CsFeTe2 (C2/c) by ML-r2SCAN+rVV10 -> predicted band gap 0.7 eV
Rh$_3$LaPt$_2$(10$\bar{1}$) slab (C2/m) by ML-r2SCAN meta-GGA -> workfunction 4.0 eV
GaN covered by Ta$_{0.6}$Sm$_{0.4}$O$_{2.1}$ by ML-r2SCAN with hybrid band edges (remark: a learned potential made the glass; this method failed a lab check; 4f levels left out) -> conduction band offset ΔE$_c$ (positive if lower in GaN) 1.6 eV
Cu₄Ni₃TeAu (Amm2), (100) surface by ML-RPBE -> E$_{ads}$(O) from RPBE 1.4 eV
Ni8Al2P (I4/mmm) by ML-GGA-PBEsol -> shear modulus μ 84 GPa
Cu$_2$MgMnRe$_2$B$_6$P$_{12}$ (Cmc2$_1$) by ML-r2SCAN meta-GGA -> average lattice thermal conductivity κ$_L$ at room temperature without isotope scattering (Boltzmann transport equation, r2SCAN) 10 W m⁻¹ K⁻¹
B2 YbMg, migration of the Yb vacancy, path: the easiest by ML-r2SCAN on a learned potential's paths -> barrier height for migration 0.7 eV
ZrNi$_4$Zn(210) slab (F$\bar{4}$3m) by ML-r2SCAN meta-GGA -> surface formation energy 2.3 J/m²
NaTl$_3$W$_2$O$_8$(01$\bar{1}$1) slab (P$\bar{3}$m1), from the bulk band edges by ML-HSE06 hybrid DFT -> E$_{vac}$ − E$_{VBM}$ 6.3 eV
amorphous Zn54Ta37Sn9 oxide by ML-r2SCAN+rVV10 (remark: a learned potential made the glass) -> Young's modulus (Y) 98 GPa
NaTa$_{0.5}$Sb$_{0.5}$O$_3$/LaAlO$_3$ interface, pseudomorphic on La$_{0.5}$Bi$_{0.5}$Al$_{0.75}$Sc$_{0.25}$O$_3$(001) by an ML model of a dielectric-dependent hybrid + SOC (remark: this method failed a lab check) -> conduction band offset ΔE$_c$ (positive if lower in NaTa$_{0.5}$Sb$_{0.5}$O$_3$) 0.7 eV
Li₂MgSiTe₃Se (#7), silicon vacancy defect, growth conditions most conducive to defect formation by ML-r2SCAN with HSE06 band edges (remark: further charges may be stable) -> formation energy (E$_F$ = E$_g$/2) 2.3 eV
Ca3Au on amorphous ZrO2 with 7 O/nm² between them by ML-r2SCAN meta-GGA (remark: a learned potential made the glass) -> unrelaxed work of adhesion 3.3 J/m²
LaScO$_3$/NaTaO$_3$ interface, pseudomorphic on Ba$_{0.5}$Pb$_{0.5}$TiO$_3$(001) by an ML model of a dielectric-dependent hybrid + SOC (remark: this method failed a lab check) -> conduction band offset ΔE$_c$ (positive if lower in LaScO$_3$) -2.2 eV
Bi(BrO2)(BrO3)4 (C2), neutral O vacancy, O-rich by ML-r2SCAN+rVV10 -> ΔE$_f$ 0.4 eV
AlSb(110) (F$\bar{4}$3m) covered by NbN(100) (Fm$\bar{3}$m) by ML-r2SCAN+rVV10 with HSE06 band edges (remark: this method failed a lab check) -> n-type Schottky barrier 1.1 eV
amorphous Al$_2$O$_3$-doped La$_2$O$_3$ (9 mol% Al$_2$O$_3$) by ML-r2SCAN with HSE06's shift (remark: a learned potential made the glass; this method failed a lab check) -> predicted band gap energy by the Tauc method 5.0 eV
Bi$_2$O$_3$(0001) slab (R$\bar{3}$m), from the bulk band edges by ML-r2SCAN+rVV10 -> E$_{vac}$ − E$_{VBM}$ 5.6 eV
ZnSb(010) (Pbca)/CuGaO$_2$(01$\bar{1}$2) (R$\bar{3}$m) stack by ML-r2SCAN+rVV10 (remark: this method failed a lab check) -> ideal work of separation 0.6 J/m²
Y$_2$C$_3$Te(11$\bar{2}$) slab (C2/m) by ML-r2SCAN+rVV10 -> E$_{vac}$ − E$_{VBM}$ 4.5 eV
ZrNbGe (Pnma) by ML-r2SCAN meta-GGA -> predicted band gap 0.0 eV
Ga(010) on a SrO(110) (rock salt type) substrate by ML-r2SCAN+rVV10 (remark: this method failed a lab check) -> ideal work of separation 1.5 J/m²
Zn$_4$SiSnO$_8$ (P2$_1$) by ML-r2SCAN0 -> total (electronic + ionic) dielectric constant 8
NaCdMg$_2$F$_7$ (Imma) by ML-HSE06 hybrid DFT -> predicted band gap 6.8 eV
Ba$_{0.5}$Sr$_{0.5}$Sn$_{0.5}$Ti$_{0.5}$O$_3$/Ba$_{0.5}$Ca$_{0.5}$HfO$_3$ interface, pseudomorphic on YIn$_{0.75}$Sc$_{0.25}$O$_3$(001) by an ML model of a dielectric-dependent hybrid + SOC (remark: this method failed a lab check) -> conduction band offset ΔE$_c$ (positive if lower in Ba$_{0.5}$Sr$_{0.5}$Sn$_{0.5}$Ti$_{0.5}$O$_3$) 0.8 eV
amorphous Nb41Ta24Se23Ti12 oxide by ML-r2SCAN+rVV10 (remark: a learned potential made the glass) -> Young's modulus (Y) 69 GPa
CoHfTiO$_5$ (P$\bar{1}$) by ML-r2SCAN meta-GGA -> bulk modulus B 149 GPa
In$_{0.5}$Al$_{0.5}$P/Hg$_{0.125}$Zn$_{0.125}$Mg$_{0.75}$S interface, pseudomorphic on GaAs(001) by ML-HSE06 + SOC (remark: this method failed a lab check) -> conduction band offset ΔE$_c$ (positive if lower in In$_{0.5}$Al$_{0.5}$P) -0.2 eV
stack with a mixed oxide of aluminum (75%) and rubidium (25%) between amorphous SiO$_2$ and amorphous HfO$_2$ by ML-r2SCAN meta-GGA (remark: a learned potential made the glass; this method failed a lab check; the HfO2 is largely crystalline) -> shift in threshold voltage -0.57 V
Sn$_2$O$_3$ (R$\bar{3}$), $\mathrm{Ge_{O}}$ center, defect formation energy minimized over growth conditions by ML-r2SCAN+rVV10 with HSE06 band edges (remark: further charges may be stable) -> formation energy (E$_F$ = E$_g$/2) 2.5 eV
Hf$_2$CoMg$_8$ (P4/mmm) by ML-r2SCAN, from the Fermi surface -> ⟨ω$_p$⟩ 3.4 eV
HfO2 (Pca21), Ta on Hf's site by ML-PBE0 (remark: further charges may be stable) -> acceptor ionization energy (0/1-) 5.4 eV